# Approximate values from a learned model for materials that may not exist (not first-principles results)

With ML-r²SCAN+rVV10, we obtain for amorphous Zn55Si39P6 oxide (remark: a learned potential made the glass) an energy of formation of -2.31 eV per atom.
With ML-r²SCAN+rVV10, we obtain for amorphous Nb0.82N0.18 (2.577 g/cc) (remark: a learned potential made the glass) an energy of formation of -0.17 eV per atom.
With ML-r²SCAN+rVV10, we obtain for amorphous In0.63Te0.23Ga0.14O1.62 (remark: a learned potential made the glass) an energy of formation of -1.73 eV per atom.
With ML-r²SCAN+rVV10, we obtain for amorphous Te0.39Sb0.25Ge0.18Si0.18 (remark: a learned potential made the glass) an energy of formation of 0.08 eV per atom.
Calculations on amorphous lanthanum yttrium strontium oxynitride (La0.56Y0.35Sr0.09O0.837N0.412) with ML-r²SCAN+rVV10 (remark: a learned potential made the glass) yield an energy of formation of -2.82 eV per atom.
Calculations on amorphous Al0.54Si0.29Ge0.17O1.73 with ML-r²SCAN+rVV10 (remark: a learned potential made the glass) yield an energy of formation of -2.82 eV per atom.
Calculations on amorphous Se0.89Hf0.11 with ML-r²SCAN+rVV10 (remark: a learned potential made the glass) yield an energy of formation of -0.23 eV per atom.
Calculations on amorphous silicon titanium oxynitride (Si0.94Ti0.06O1.634N0.244) with ML-r²SCAN+rVV10 (remark: a learned potential made the glass) yield an energy of formation of -2.67 eV per atom.
With ML-r²SCAN+rVV10, we obtain for amorphous Al0.35Te0.33La0.18Ti0.14O1.73 (remark: a learned potential made the glass) an energy of formation of -2.61 eV per atom.
With ML-r²SCAN+rVV10, we obtain for amorphous Ti0.49Ta0.32Bi0.19O2.06 (remark: a learned potential made the glass) an energy of formation of -2.91 eV per atom.
Calculations on amorphous Si37Ni35Ti28 oxide with ML-r²SCAN+rVV10 (remark: a learned potential made the glass) yield an energy of formation of -2.71 eV per atom.
With ML-r²SCAN+rVV10, we obtain for amorphous Cr0.85O0.15 (1.960 g/cc) (remark: a learned potential made the glass) an energy of formation of 0.04 eV per atom.
With ML-r²SCAN+rVV10, we obtain for amorphous Hf0.69Zr0.21Y0.1O1.95 (remark: a learned potential made the glass) an energy of formation of -3.74 eV per atom.
Calculations on amorphous hafnium lanthanum aluminum oxynitride (Hf0.48La0.43Al0.09O0.816N0.616) with ML-r²SCAN+rVV10 (remark: a learned potential made the glass) yield an energy of formation of -2.78 eV per atom.
Calculations on amorphous silicon-carbon-nitrogen (6 at.% Si, 89 at.% C and 5 at.% N, 2.851 g/cc) with ML-r²SCAN+rVV10 (remark: a learned potential made the glass) yield an energy of formation of 0.53 eV per atom.
Calculations on amorphous Al76Au16Y8 oxide with ML-r²SCAN+rVV10 (remark: a learned potential made the glass) yield an energy of formation of -3.00 eV per atom.
Calculations on amorphous Fe0.63Ti0.21Ni0.1In0.06 with ML-r2SCAN (remark: a learned potential made the glass) yield an energy of formation of 0.03 eV per atom.
Calculations on amorphous Ti46Zr21Nb21Ba12 oxide with ML-r²SCAN+rVV10 (remark: a learned potential made the glass) yield an energy of formation of -3.31 eV per atom.
Calculations on amorphous Zr41Ba41Si18 oxynitride with 49% N with ML-r²SCAN+rVV10 (remark: a learned potential made the glass) yield an energy of formation of -2.37 eV per atom.
Calculations on amorphous silicon barium oxynitride (Si0.66Ba0.34O1.029N0.42) with ML-r²SCAN+rVV10 (remark: a learned potential made the glass) yield an energy of formation of -2.56 eV per atom.
Calculations on amorphous silicon aluminum oxynitride (Si0.56Al0.44O1.339N0.294) with ML-r²SCAN+rVV10 (remark: a learned potential made the glass) yield an energy of formation of -2.65 eV per atom.
Calculations on amorphous La0.57Zr0.31Nb0.12O1.78 with ML-r²SCAN+rVV10 (remark: a learned potential made the glass) yield an energy of formation of -3.64 eV per atom.
Calculations on amorphous SiNH (atomic ratio Si:N:H = 81:8:11, 2.516 g/cc) with ML-r²SCAN+rVV10 (remark: a learned potential made the glass) yield an energy of formation of 0.12 eV per atom.
Calculations on amorphous Al0.36Hf0.31Si0.28Y0.05O1.8 with ML-r²SCAN+rVV10 (remark: a learned potential made the glass) yield an energy of formation of -3.32 eV per atom.